Approximate values from a learned model for known or invented materials.

ML-r²SCAN+rVV10 run on WSSe monolayer (S side down)/Cu(110) finished: work per unit area to rigidly separate the interface = 1.00 J m-2
ML-DFT (r2SCAN) run on (310)-oriented tetragonal AgZn2 surface (#140) finished: surface formation energy = 0.87 J m-2
ML-hybrid DFT (HSE06) run on orthorhombic FeMn2Sc3S2O6 (#31) finished: estimated VBM–CBM gap = 2.41 eV
ML-r²SCAN+U+rVV10 run on SnV7(BO3)8 (R-3) finished: formation enthalpy = -2.55 eV atom⁻¹
ML-DFT (r2SCAN) run on tetragonal SnMgLa2 (#123) finished: estimated VBM–CBM gap = 0.00 eV
ML-r²SCAN+rVV10 run on cubic GaSb(110) covered by bcc Na(110) (remark: this method failed a lab check) finished: W_sep = 0.95 J m-2
ML-hybrid DFT (HSE06) run on KPtAlO4 (I41md) finished: estimated VBM–CBM gap = 3.41 eV
ML-r²SCAN with HSE06 band edges run on monoclinic zinc telluride (ZnTe) (#14), As-for-Te substitution (As(Te)), Δμ at the growth limit of lowest defect ΔHf (remark: further charges may be stable) finished: formation energy for EF in the middle of the band gap = 0.00 eV
ML-r²SCAN+rVV10 run on HfS2 monolayer/NbC(100) finished: work per unit area to rigidly separate the interface = 0.94 J m-2
ML-r²SCAN+rVV10 with HSE06 band edges run on In(101) on KBr(110) (rock salt structure) finished: n-type SBH = 2.18 eV
ML-DFT (r2SCAN) run on Hf15N16 (Im-3m) finished: K0 = 273 GPa
ML-r²SCAN+rVV10 run on trigonal CdMgBaCl6 (#163) finished: formation enthalpy = -2.20 eV atom⁻¹
ML-DFT (PBEsol) run on (113)-oriented tetragonal Ga16Pd3Sr4 surface (#123) finished: work function φ = 3.68 eV
an ML model of a dielectric-dependent hybrid with spin–orbit coupling run on KTa0.25Sb0.75O3/CaZr0.25Ti0.75O3 heterojunction, (001) orientation, at the in-plane lattice constant of LaScO3 (remark: this method failed a lab check) finished: valence band offset of the first layer with respect to the second layer = -0.34 eV
ML-DFT (r2SCAN) run on Mo2Co9Zn (P4/mmm), neutral Co vacancy, Co-rich finished: formation energy = 1.47 eV
ML-r²SCAN+rVV10 run on hexagonal GdHICl (#186) finished: formation enthalpy = -1.74 eV atom⁻¹
ML-hybrid DFT (HSE06) run on monoclinic Cd2Mg2TeSe3 (#5), Ti-for-Mg substitution (Ti(Mg)) (remark: further charges may be stable) finished: ε(+/0) − Ev = 1.59 eV
ML-DFT (r2SCAN) run on cubic bismuth (Bi) (#227), scandium dissolved at low concentration finished: ΔH_sol (elemental solute reference) = -0.39 eV
ML-DFT (r2SCAN) run on Pr5Si3N9 (Cmce) finished: formation enthalpy = -1.54 eV atom⁻¹
ML-r²SCAN+rVV10 run on (110)-oriented tetragonal InBeBS4 surface (#82) finished: ionisation energy = 6.43 eV
ML-r²SCAN+rVV10 run on BiOCl monolayer/NiAl(110) finished: work per unit area to rigidly separate the interface = 0.25 J m-2
ML-r²SCAN+rVV10 run on InGa2P3 (C2) finished: effective mass of holes = 0.46 m_0
ML-r²SCAN+rVV10 run on orthorhombic TlBr2 (#52) finished: effective mass of holes = 2.55 m_0
ML-hybrid DFT (HSE06) run on monoclinic ZnSr2SbAs (#11) finished: estimated VBM–CBM gap = 0.90 eV